Values estimated by a neural network for possibly hypothetical materials:

- orthorhombic TiTeO4 in Imma: ML-r²SCAN+rVV10 shifted to the HSE06 gap refractive index n in the crystallographic c direction at λ = 589 nm 2.31
- hexagonal V2Cu2WS9 in P-6m2: ML-r²SCAN shifted to the HSE06 gap + SOC refractive index n in the crystallographic c direction at λ = 589 nm 3.07
- orthorhombic Y4TiSi2O9F6 in Cmcm: ML-r²SCAN shifted to the HSE06 gap refractive index n in the crystallographic c direction at λ = 589 nm 1.74
- orthorhombic KLiLa4Ge2Te3 in Pccm: ML-r²SCAN+rVV10 shifted to the HSE06 gap refractive index n in the crystallographic c direction at λ = 589 nm 3.32
- monoclinic Mg2Ta2O7 in C2: ML-r²SCAN shifted to the HSE06 gap refractive index n in the crystallographic c direction at λ = 589 nm 1.91
- monoclinic Rh2HfTeO8 in C2/c: ML-r²SCAN shifted to the HSE06 gap refractive index n in the crystallographic c direction at λ = 589 nm 2.59
- orthorhombic BaVY2O8 in Cmmm: ML-r²SCAN+U shifted to the HSE06 gap refractive index n in the crystallographic c direction at λ = 589 nm 2.30
- trigonal RbPuS2 in P321: ML-r²SCAN+rVV10 shifted to the HSE06 gap refractive index n in the crystallographic c direction at λ = 589 nm 2.20
- Ba2AlTiSe5 in Cmc21: ML-r²SCAN+rVV10 shifted to the HSE06 gap refractive index n in the crystallographic c direction at λ = 589 nm 2.54
- rhombohedral ScBiO3 in R-3: ML-r²SCAN shifted to the HSE06 gap refractive index n in the crystallographic c direction at λ = 589 nm 2.25
- orthorhombic Ba3Sc4Ga2O12 in Cmcm: ML-r²SCAN shifted to the HSE06 gap refractive index n in the crystallographic c direction at λ = 589 nm 1.98
- rhombohedral TlLaTeO in R-3m: ML-r²SCAN shifted to the HSE06 gap + SOC refractive index n in the crystallographic c direction at λ = 589 nm 3.59
- trigonal YTl3Cr2O8 in P-3m1: ML-r²SCAN shifted to the HSE06 gap refractive index n in the crystallographic c direction at λ = 589 nm 2.40
- orthorhombic ordered K1.75Rb0.25LiAsSe4 in P212121: ML-r²SCAN+rVV10 shifted to the HSE06 gap refractive index n in the crystallographic c direction at λ = 589 nm 2.40
- orthorhombic Mg3(SH)2F4 in Pnnm: ML-r²SCAN shifted to the HSE06 gap refractive index n in the crystallographic c direction at λ = 589 nm 1.70
- AgAl5S8 in P-42m: ML-r²SCAN+rVV10 shifted to the HSE06 gap refractive index n in the crystallographic c direction at λ = 589 nm 2.29
- Ra2MnTaO6 in I4/mmm: ML-r²SCAN+U shifted to the HSE06 gap refractive index n in the crystallographic c direction at λ = 589 nm 2.16
- orthorhombic BeSrMgBi2 in Cmc21: ML-r²SCAN+rVV10 shifted to the HSE06 gap refractive index n in the crystallographic c direction at λ = 589 nm 4.58
- orthorhombic Lu2MgHfO6 in Amm2: ML-r²SCAN shifted to the HSE06 gap + SOC refractive index n in the crystallographic c direction at λ = 589 nm 1.94
- rhombohedral ordered Na0.2Li0.8H in R-3m: ML-r²SCAN shifted to the HSE06 gap refractive index n in the crystallographic c direction at λ = 589 nm 1.83
- 1212-type TlBa2YCu2O7: ML-r²SCAN shifted to the HSE06 gap refractive index n in the crystallographic c direction at λ = 589 nm 2.32
- orthorhombic Ba2ScInS5 in Cmc21: ML-r²SCAN+rVV10 shifted to the HSE06 gap refractive index n in the crystallographic c direction at λ = 589 nm 2.47
- tetragonal LiYSb8Te4S10 in P-421m: ML-r²SCAN shifted to the HSE06 gap refractive index n in the crystallographic c direction at λ = 589 nm 4.70
- monoclinic LaMg2MnGaP4 in P21/c: ML-r²SCAN+rVV10 shifted to the HSE06 gap refractive index n in the crystallographic c direction at λ = 589 nm 3.90